* La2Ti3Te9 (P63/m): ML-r2SCAN0 energy of formation -1.19 eV/atom
* N12H10 (P21/c): ML-HSE06+D3 energy of formation 0.00 eV/atom
* Ru8Zn7 (Immm): ML-r2SCAN meta-GGA energy of formation 0.01 eV/atom
* HfSc2AlC (P4/mmm): ML-r2SCAN meta-GGA energy of formation -0.67 eV/atom